Learned estimates of DFT results (not first-principles results):

Calculations on a neutral missing N atom in HfLi2N2 [P-3m1] (under nitrogen-rich conditions) with ML-r2SCAN+D4 yield an energy of formation of 4.73 eV.

Calculations on Bi5GaSi6O21 [P1] with ML-r2SCAN yield a bulk modulus B of 62 GPa.

With ML-r2SCAN, we obtain for AgV/a-SiO2 (remark: a learned potential made the glass) a work of separation with slabs frozen at the interface geometry of 0.29 J/m².

With ML-r2SCAN, we obtain for a neutral Mn vacancy in MnRuSi4 [I4/m] (Mn-rich) an energy of formation of 1.88 eV.